Rough figures, taken from calculations and perturbed at random.

Our approximate r2SCAN estimate of the E_seg (from bulk Ge) for Sb in place of Ge at the interface of GaAs on Ge(001) (0.78×10¹⁴ per cm²) is about -0.03 eV.
For the E_seg (from bulk Ge) of Zn in place of Ge or Si at the interface of Ge on Si(001) (0.84×10¹⁴ per cm²), approximate r2SCAN yields about 0.2 eV.
Note on Cd substituting for Al or Ga at the Al₀.₅Ga₀.₅As/GaAs(001) interface (areal density 0.78 × 10¹⁴ cm⁻²): ΔE_seg (Al₀.₅Ga₀.₅As bulk → interface) with approximate r2SCAN is -0.1 eV.
The table lists the approximate r2SCAN E_seg (from bulk Si) for Zn in place of Ge or Si at the interface of Ge on Si(110) (0.8×10¹⁴ per cm²) as about -0.9 eV.
Approximate r2SCAN ΔE_seg (Si₀.₇₅Ge₀.₂₅ bulk → interface) for Te_Ge or Te_Si at the Si₀.₇₅Ge₀.₂₅/Si(110) interface (areal density 0.6 × 10¹⁴ cm⁻²) (remark: the alloy is an ordered stand-in): 0.0 eV.
As for Bi in place of Ge or Si at the interface of Si0.5Ge0.5 on Ge(001) (0.78×10¹⁴ per cm²) (remark: the alloy is an ordered stand-in), the ΔE_seg (Si₀.₅Ge₀.₅ bulk → interface) with approximate r2SCAN comes out at 0.05 eV.
